Crystal, Symmetry, Method, Remark, ω_max(Γ) [cm-1]
Pd5Te, P6322, ML-r²SCAN, without LO-TO splitting, 200
C5H5CdIN6O, "P21/c, no. 14", ML-r²SCAN, without LO-TO splitting, 3470
HgBr2, "C2/m, no. 12", ML-r2SCAN+rVV10, without LO-TO splitting, 200
Ba2DyMoO6, "P1, no. 1", ML-r2SCAN+U, without LO-TO splitting, 799
In2Ir3Pd3, Pmmn, ML-r²SCAN, without LO-TO splitting, 218
PrIn7GaBi7O24, "Pmn21, no. 31", ML-r²SCAN, without LO-TO splitting, 674
Gd4NiO7, C2/m, ML-r²SCAN, without LO-TO splitting, 650
Si3As4, P-43m, ML-r2SCAN+rVV10, without LO-TO splitting, 433
CuSi, "Pnma, no. 62", ML-r²SCAN, without LO-TO splitting, 414
Na2Sr3SiAs2H4, "P21/m, no. 11", ML-r²SCAN, without LO-TO splitting, 1570
Al(OH)2Cl·2H2O, "C2/c, no. 15", ML-r2SCAN+rVV10, without LO-TO splitting, 3745
Ba3Zr2S7, "Cc, no. 9", ML-r2SCAN+rVV10, without LO-TO splitting, 402
Sr2Ca2AcAl2BiS10, "P21, no. 4", ML-r²SCAN, without LO-TO splitting, 477
Sr2ZnSnO5, "Cmc21, no. 36", ML-r²SCAN, without LO-TO splitting, 635
Cd2O(O2), "R-3m, no. 166", ML-r²SCAN, without LO-TO splitting, 740
MgMoF8, "P3, no. 143", ML-r2SCAN+rVV10, without LO-TO splitting, 778
AlSbO3, R-3, ML-r2SCAN+rVV10, without LO-TO splitting, 791
CsNF6, "C2/c, no. 15", ML-r²SCAN, without LO-TO splitting, 992
LaHS, "P-6m2, no. 187", ML-r²SCAN, without LO-TO splitting, 968
Y2NiRhAs2, "Pmmn, no. 59", ML-r2SCAN+rVV10, without LO-TO splitting, 266
PbBr4, "I4/mmm, no. 139", ML-r2SCAN+rVV10, without LO-TO splitting, 197
AlSiC2, "P-3m1, no. 164", ML-r2SCANh, without LO-TO splitting, 976
YSc2S4, "C2/m, no. 12", ML-r2SCAN+U, without LO-TO splitting, 349
Ba5Te3O15Cl, "P63cm, no. 185", ML-r²SCAN, without LO-TO splitting, 848
GdRuO4, C2/c, ML-r²SCAN, without LO-TO splitting, 742
BaSr2Pr6Mn3S15, P21/c, ML-r²SCAN, without LO-TO splitting, 348
AcHg, "P63/mmc, no. 194", ML-r2SCAN+rVV10, without LO-TO splitting, 105
MnO2, "P63mc, no. 186", ML-r2SCAN+rVV10, without LO-TO splitting, 700
Ba2CaWO6, "C2/m, no. 12", ML-r²SCAN, without LO-TO splitting, 827
Sr2FeSbO6, "R3, no. 146", ML-r2SCAN+U, without LO-TO splitting, 755
Rb3BO3, "Cmcm, no. 63", ML-r²SCAN, without LO-TO splitting, 1255
NiGeSe3, C2/m, ML-r2SCAN+rVV10, without LO-TO splitting, 324